Properties predicted by machine learning for possibly hypothetical materials:

compound & symmetry & method & average interband contribution to Im(ε) in the 800–2500 nm range \\
\hline
Ni4Ga3In8MgLa4 & No. 129 & ML-r2SCAN meta-GGA & 35 \\
NpN & Fm-3m & ML-r2SCAN meta-GGA & 13 \\
Pd7Ba2SeIn2 & I4/mmm & ML-r2SCAN meta-GGA & 28 \\
Sb5GeTe5 & No. 12 & ML-r2SCAN+rVV10 & 65 \\
InOsZr2 & No. 10 & ML-r2SCAN meta-GGA & 32 \\
TiLa3Sb5 & No. 193 & ML-r2SCAN+rVV10 & 20 \\
La6In2Ga5 & I4/mmm & ML-r2SCAN meta-GGA & 41 \\
HfTiNb6Sn4C4 & C2/m & ML-r2SCAN meta-GGA & 36 \\
Pt9Pd2Mn & No. 186 & ML-r2SCAN meta-GGA & 69 \\
SPd6Zn & No. 123 & ML-r2SCAN meta-GGA & 47 \\
ZnNiMgY & No. 216 & ML-r2SCAN meta-GGA & 31 \\
Hf4GeN4 & I4/m & ML-r2SCAN meta-GGA & 28 \\
Zr4GeP & No. 123 & ML-r2SCAN meta-GGA & 35 \\
Ir3GdSi2 & No. 191 & ML-r2SCAN meta-GGA & 24 \\
Ti2AgGe4Bi10Sb4 & No. 156 & ML-r2SCAN+rVV10 & 50 \\
In6Ag & Immm & ML-r2SCAN meta-GGA & 66 \\
InAu12Mg3 & No. 123 & ML-r2SCAN meta-GGA & 22 \\
RuNdAs & No. 129 & ML-r2SCAN meta-GGA & 24 \\
NiPd3Y2Ge4 & No. 115 & ML-r2SCAN meta-GGA & 29 \\
Ge12Te2Se5S5 & No. 65 & ML-r2SCAN+rVV10 & 21 \\
ZrCu4Cd & F-43m & ML-r2SCAN meta-GGA & 54 \\
Ir2V5Ti & No. 115 & ML-r2SCAN meta-GGA & 60 \\
Er2AuGe6 & Amm2 & ML-r2SCAN meta-GGA & 50 \\
PtPd3Y3 & No. 63 & ML-r2SCAN meta-GGA & 37 \\